# Estimates from a network trained on simulations for materials that may not exist (not first-principles results)

crystal, functional, valence band offset Ev(Ag₂GeO₃) − Ev(Ca₄As₂O) [eV]
"orthorhombic Ag₂GeO₃ (011)/tetragonal Ca₄As₂O (001), fit 2", ML-r²SCAN+rVV10 with HSE06 band edges, -1.34